Surrogate-model predictions

With surrogate HSE06, we obtain for Br on the Sb sublattice in the first coordination shell of substitutional Be on the Ga site in zinc-blende GaSb (remark: shallow levels aren't counted) a 0/-1 thermodynamic level below the CBM of 0.15 eV.

Calculations on B on Si's site next to interstitial Co in 3C-SiC in F-43m with ML-predicted HSE06 (remark: shallow levels aren't counted) yield a charge transition level (+1/0) below the conduction band minimum of 0.71 eV.

With surrogate HSE, we obtain for P on C's site next to interstitial vanadium (V, which isn't a vacancy) in C in Fd-3m (remark: shallow levels aren't counted) a transition level below conduction band (+1/0) of 2.61 eV.

With ML-predicted HSE06, we obtain for Nb on Zr's site next to interstitial Cl in m-ZrO2 (remark: shallow levels aren't counted) a transition level below conduction band (+3/+2) of 4.89 eV.

With ML-predicted HSE06, we obtain for interstitial K next to interstitial Ni in θ-Al2O3 (remark: shallow levels aren't counted) a transition level below conduction band (+2/+1) of 3.47 eV.

Calculations on the Sb_Si substitutional defect and interstitial Cr on neighbouring sites in c-Si with ML-HSE06 (remark: shallow levels aren't counted) yield a transition level below conduction band (+2/+1) of 0.44 eV.

Calculations on a nearest-neighbor pair of S on the O site and a Fe atom occupying a Zr site in zircon-type ZrSiO4 with estimated HSE06 (remark: shallow levels aren't counted) yield a transition level below conduction band (+3/+2) of 5.57 eV.

Calculations on the Y_Mg-Li_i complex in rock-salt MgO with surrogate HSE06 (remark: shallow levels aren't counted) yield a +2/+1 level below the conduction band minimum of 0.65 eV.

With estimated HSE06, we obtain for one Y atom in place of a host Hf atom as a nearest neighbour of substitutional O on the Hf site in monoclinic HfO2 in P21/c (remark: shallow levels aren't counted) a E_C − ε(+2/+1) of 5.34 eV.

With ML-HSE06, we obtain for the Cd_La-N_O pair in hexagonal La2O3 (remark: shallow levels aren't counted) a transition level below conduction band (+3/+2) of 3.35 eV.

Calculations on a defect pair of vanadium in an interstitial position and Te on a lattice site in alpha-germanium with estimated HSE (remark: shallow levels aren't counted) yield a (+3/+2) level's depth below the conduction band minimum of 0.66 eV.

Calculations on the In_Ti substitutional defect adjacent to Ge substituting for Ti in rutile TiO2 with ML-HSE06 (remark: shallow levels aren't counted) yield a ε(+1/0) measured down from the conduction band edge of 3.06 eV.